Estimates for ideal, clean interfaces

- Fm-3m Rh2P(111) on P63/mmc C(0001): ML-estimated r²SCAN+rVV10 interfacial work of separation 0.5 J/m2
- Nb₃Te₄ (101̄0) (P6₃/m) covered by W (100) (Im3̄m): ML-estimated r²SCAN+rVV10 interfacial work of separation 2.8 J/m2